All results below come from a machine-learned surrogate that estimates what the named method would give; none is a calculation or measurement. Some random noise has been added.

As for the interface between TiN(001) and Ti-ended 312 MAX-type Ti3SiC2(0001) containing P at an areal density of 9.2 nm^-2 (remark: this method has passed no lab check, and failed one on pairs that react), the relaxed work of separation (cost per unit area of detaching the film, with the impurity on the more favourable face) with ML-predicted r2SCAN+rVV10 comes out at 1.3 J/m2.
The work of separation (relaxed, with the impurity staying on whichever surface gives the lower energy) that ML-predicted r2SCAN assigns to the TiAl(101)/orthorhombic perovskite-type CaZrO3(001) boundary decorated with Cl at 4.3 atoms per nm² (remark: not checked against measurements) is about 0.1 J/m2.
For NiAl(110) on Ta-ended Ta2B(001) (CuAl2 structure) with 10.5 atoms/nm² of F between them (remark: not checked against measurements), ML-predicted r2SCAN gives the relaxed interfacial work of separation as 0.14 J/m².
Turning to In(101) on Co2Si-type Ni2Si(210) with B impurities at 4.0e14 cm⁻² between them (remark: not checked against measurements), the ML-predicted r2SCAN interfacial work of separation (both surfaces relaxed, impurity retained by the one that binds it more strongly) amounts to 1.2 J/m2.
Entry for Sb(0001) in contact with Sr-ended cubic perovskite-type SrMoO3(001) across an interface containing H impurities at 6.4e14 cm⁻² (remark: this method has passed no lab check, and failed one on pairs that react): ML-predicted r2SCAN+rVV10 interfacial work of separation = 0.52 J/m².
What does ML-predicted r2SCAN+rVV10 give for the work of separation after relaxation of the Ag(001)/Ti-ended Mn5Si3-type Ti5Si3(0001) interface after the addition of C at a dose of 1.0e15 cm^-2 (remark: this method has passed no lab check, and failed one on pairs that react)? 1.4 J/m2.
In ML-predicted r2SCAN+rVV10, the work of separation (relaxed, with the impurity staying on whichever surface gives the lower energy) associated with Au(111) in contact with Si-ended La2SiO5(010) (X1 oxyorthosilicate structure) across an interface containing 1.0e15 atoms/cm² of Cl (remark: this method failed a lab check: a work of adhesion's change between two substrates) is 0.99 J/m2.
The ML-predicted r2SCAN+rVV10 data give the interfacial work of separation (both surfaces relaxed, impurity retained by the one that binds it more strongly) for Al(111) deposited over 0.18 ML of Cl on SrF2(110) (fluorite structure) (remark: this method failed a lab check: a work of adhesion's change between two substrates) as about 0.5 J/m2.
For Au(001) in contact with aluminium diboride-type ScB2(10-11) across an interface containing 1.3e15 atoms/cm² of S (remark: not checked against measurements), we find the ML-predicted r2SCAN relaxed separation work (lower of the values for leaving the impurity on the film or on the substrate) to be about 0.4 J/m2.
For a system consisting of Ag(111) on fluorite-type NiSi2(111) with S at a dose of 8.0e14 cm^-2 trapped beneath the film (remark: this method has passed no lab check, and failed one on pairs that react), the ML-predicted r2SCAN+rVV10 relaxed adhesion energy (work per area to split the interface, minimized over which surface keeps the impurity) is 0.8 J/m².
The relaxed adhesion energy (work per area to split the interface, minimized over which surface keeps the impurity) that ML-predicted r2SCAN assigns to the In(101)/sinoite-type Si2N2O(010) interface after the addition of 10.5 atoms/nm² of B (remark: not checked against measurements) is about 0.78 J/m².
As for the Nb(110)/MgO(001) (rock salt structure) junction incorporating 9.9e14 atoms/cm² of O (remark: not checked against measurements), the work of separation (relaxed, with the impurity staying on whichever surface gives the lower energy) with ML-predicted r2SCAN comes out at 0.3 J/m².
Entry for a film of Re(0001) on wolframite-type MgWO4(-111) with B impurities at 6.0e14 cm⁻² at the interface (remark: this method failed a lab check: a work of adhesion's change between two substrates): ML-predicted r2SCAN+rVV10 work of separation (relaxed, with the impurity staying on whichever surface gives the lower energy) = 1.14 J/m2.
If ML-predicted r2SCAN+rVV10 is used for the Ni(111)/Si3N4(0001) (α-silicon nitride structure) interface with Cl at 0.44 monolayer coverage (remark: this method failed its lab check), the resulting work of separation is about 0.5 J/m2.
For reference, the ML-predicted r2SCAN work of separation after relaxation for an overlayer of Ni(001) on zinc blende-type SiC(110) with 0.28 ML of Mg at the buried interface (remark: not checked against measurements) is 2.9 J/m².
Within ML-predicted r2SCAN, the interfacial work of separation for the Zn(0001)-on-LiGaO2(100) (β-NaFeO2 structure) interface carrying 3.2 Cl atoms per square nanometre (remark: not checked against measurements) comes to about 0.9 J/m².
Density functional theory with ML-predicted r2SCAN+rVV10 puts the relaxed work of separation (cost per unit area of detaching the film, with the impurity on the more favourable face) for an interface holding 0.56 ML of H between In(101) and sinoite-type Si2N2O(010) (remark: this method failed its lab check) at 0.2 J/m2.
Based on ML-predicted r2SCAN+rVV10, the interfacial work of separation (both surfaces relaxed, impurity retained by the one that binds it more strongly) for CuAu(101) on Ru-ended RuSi(111) (caesium chloride structure) with 0.19 ML of Ti where the two meet (remark: this method has passed no lab check, and failed one on pairs that react) is estimated at 2.8 J/m².
